ML estimates for real and hypothetical materials.

SrGe contact to ZnO(0001) / ML-DFT-r2SCAN / specific interfacial energy -1.5 J/m^2
NbCo2Ga contact to Si(001) / ML-DFT-r2SCAN / specific interfacial energy 1.4 J/m^2
orthorhombic Ba2ZnSbSe5 (Cmc2_1, No. 36) / ML-r2SCAN+rVV10 / ΔHf -1.3 eV per atom
Ti0.72Mg0.23Si0.05O1.77 glass / ML-r2SCAN with HSE06's shift (remark: a learned potential made the glass; this method failed a lab check) / predicted Tauc gap 4.2 eV
V2B3 contact to AlGaN2(000-1) / ML-r2SCAN with HSE06 band edges (remark: this method failed a lab check) / n-type SBH 1.6 eV
La2Rh6B (Fm-3m) / ML-DFT-PBEsol / shear modulus 63 GPa
monoclinic Cu(NO3)2 (001) (P2_1, No. 4) / ML-r2SCAN+U+rVV10 / ionization potential 8.0 eV
cubic BaSr3O4 (Pm-3m, No. 221), Fe atom occupying a Sr lattice site (Fe_Sr) / an ML model of the study of a defect (r2SCAN, against HSE06's band edges, with one trapped carrier's self-interaction removed) (remark: further charges may be stable) / defect formation energy at mid-gap under the most favorable growth conditions 1.5 eV
cubic Ta (Im-3m, No. 229), dilute Sc impurity / ML-DFT-r2SCAN / heat of solution ΔH_sol from the pure element 0.9 eV
amorphous Ge39As16Te45 / ML-DFT-r2SCAN (remark: a learned potential made the glass) / low-frequency dielectric constant 25
P0.86La0.14O2.36 glass / ML-r2SCAN+rVV10 (remark: a learned potential made the glass) / E-modulus 53 GPa
trigonal Nb2Ru (P-31m, No. 162), migration of the Nb vacancy, path: the easiest / ML-r2SCAN on a learned potential's paths / diffusion energy barrier 0.9 eV